Calculated results with some random noise added

monoclinic zirconium(IV) oxide [P2_1/c], defect pair of oxygen-site chlorine and zirconium-site hafnium | approximate HSE06 (remark: Cl_O–Hf_Zr(+3) has rearranged away from the named sites; the host may rearrange around Cl_O–Hf_Zr(+3); the host may rearrange around Cl_O(+3)) | E_bind (Fermi level at the host's own trapped hole's level, isolated defects minus complex): -0.11 eV
cassiterite (tin(IV) oxide), defect pair of oxygen-site fluorine and a hydrogen interstitial | approximate HSE06 | E_bind (neutral defects, isolated defects minus complex): -0.16 eV
tetragonal SrTiO3 [I4/mcm], Mg on Ti's site next to Nb on Ti's site | approximate HSE06 (remark: sensitive to the host's soft mode; the perfect host can distort, which the reference lacks) | E_bind (E_F at the CBM, isolated defects minus complex): 0.19 eV
alpha-Al2O3 [R-3c], C on O's site next to Hf on Al's site | approximate HSE06 (remark: C_O–Hf_Al(+4) may not be converged; the host may rearrange around C_O–Hf_Al(+4)) | E_bind ((C_O-Hf_Al)^{••••} formed from C_O^{•••} + Hf_Al^{•}, isolated defects minus complex): -1.26 eV
zinc-blende InP [F-43m], Sn on In's site next to interstitial H | approximate HSE06 | E_bind (E_F at the CBM, isolated defects minus complex): 1.08 eV
hafnium(IV) oxide [Pca2_1], defect pair of oxygen-site fluorine and hafnium-site silicon | approximate HSE06 (remark: some electrons of F_O–Si_Hf(-5) may be the host's own; F_O–Si_Hf(-5) may not be converged; the host may rearrange around F_O–Si_Hf(-5)) | E_bind ((F_O-Si_Hf)′′′′′ formed from F_O′ + Si_Hf′′ + 2 e⁻, isolated defects minus complex): 2.03 eV
wurtzite gallium mononitride [P6_3mc], defect pair of gallium-site iron and gallium-site magnesium | approximate HSE06 | E_bind ((Fe_Ga-Mg_Ga)′ formed from Fe_Ga^{×} + Mg_Ga′, isolated defects minus complex): 0.15 eV
2H-tungsten(IV) sulfide [P6_3/mmc], defect pair of tungsten-site niobium and a hydrogen interstitial | approximate HSE06 | E_bind (E_F at the CBM, isolated defects minus complex): 0.28 eV
zinc-blende ZnS, defect pair of zinc-site silver and a zinc vacancy | approximate HSE06 (remark: the host may rearrange around Ag_Zn–v_Zn(0); Ag_Zn–v_Zn can rearrange into a lower defect) | E_bind (neutral defects, isolated defects minus complex): 0.87 eV
4H-carborundum, defect pair of silicon on the carbon site and a carbon vacancy | approximate HSE06 (remark: Si_C–v_C can rearrange into a lower defect) | E_bind (neutral defects, isolated defects minus complex): 0.79 eV
beta-Si3N4 [P63/m], interstitial O next to interstitial O | approximate HSE06 (remark: O_i–O_i can rearrange into a lower defect) | E_bind ((O_i-O_i)^{×} formed from O_i^{×} + O_i^{×}, isolated defects minus complex): 0.85 eV
bixbyite diindium trioxide [Ia-3], defect pair of indium-site silicon and an indium vacancy | approximate HSE06 (remark: the host may rearrange around Si_In–v_In(+1)) | E_bind ((Si_In-V_In)^{•} formed from Si_In^{•} + V_In^{×}, isolated defects minus complex): 0.89 eV
indium gallium zinc oxide [P2/m], defect pair of indium-site hafnium and zinc on the gallium site, compositionally ordered alloy | approximate HSE06 | E_bind (neutral defects, isolated defects minus complex): 3.01 eV
ordered Hf0.5Zr0.5O2 [Pc], defect pair of oxygen-site nitrogen and oxygen-site nitrogen, compositionally ordered alloy | approximate HSE06 (remark: N_O–N_O(+4) may not be converged; the host may rearrange around N_O(+7); N_O(+7) may not be converged) | E_bind (Fermi level at the host's own trapped hole's level, isolated defects minus complex): -3.55 eV
wurtzite aluminium nitride, defect pair of aluminum-site lithium and nitrogen-site oxygen | approximate HSE06 | E_bind (E_F at midgap, isolated defects minus complex): 2.26 eV
zircon-type hafnium(IV) silicate, defect pair of silicon on the hafnium site and hafnium-site yttrium | approximate HSE06 | E_bind ((Si_Hf-Y_Hf)′ formed from Si_Hf^{×} + Y_Hf′, isolated defects minus complex): 0.05 eV